Estimates, from a fitted model

# ML-estimated ionization energy [eV]; ML-estimated room-temperature thermal conductivity [W/(m K)]; ML-estimated bulk modulus K [GPa]; ML-estimated high-frequency dielectric constant
I-4 Hf4ZnHgSe4N4: 5.82 2.08 114 7.9
CdHg4C6Br4O6N6: 7.41 0.96 18.8 3.36
ZrS1.31Se0.69: 6.60 6.3 37.6 8.5
Sn0.25Ge0.75Se: 5.18 0.84 35.2 15.9
Rb3Er2I9: 6.06 0.469 12.3 3.60
ZrS0.2Se1.8: 6.25 3.99 37.2 9.8
calcium metaplumbate: 7.07 2.77 130 5.1
Na2Eu8GaB6N13: 2.80 4.16 87 5.4
Li3ErTe3: 5.03 1.28 31.0 6.6
Bi2PtI6Cl2: 6.47 0.421 15.2 6.8
monoclinic Fe3ONS2 (No. 12): 5.64 4.46 76 8.7
KRbSe: 3.69 1.52 17.2 3.19
trigonal K3Cr2I9 (No. 164): 5.86 0.52 13.0 4.77
H6PdCNCl3: 6.69 1.43 13.7 3.04
NPO3: 9.26 3.55 16.8 2.36
CsCuSeF: 3.80 0.86 21.1 4.18